Surrogate-model predictions

1. 4H-SiC, phosphorus in place of one carbon atom beside a fluorine atom occupying a silicon site: ML-predicted HSE06 (remark: shallow levels aren't counted) 0/-1 level, VBM-referenced 2.58 eV